Estimates, from a fitted model

Columns: ML-estimated fundamental gap [eV]; ML-estimated shear modulus [GPa]; ML-estimated total thermal conductivity [W/(m K)]; ML-estimated melting point T_m [kelvins]
BaGeN2 | 3.3, 44.2, 5.9, 1734
AlCdInTe4 | 1.8, 16.1, 1.2, 1120
TlTi2F7 | 3.9, 26.3, 1.4, 997
ErAgS2 | 2.5, 24.5, 1.1, 1483
LiTa3Sc0.08Bi3.92O12 | 3.6, 50.0, 1.3, 1486
In3P8As3S32 | 2.6, 9.8, 1.3, 738
Br3F6FeSe | 2.4, 7.1, 1.1, 403
Al0.9In0.1P0.56Sb0.44 | 1.6, 36.1, 7.4, 1446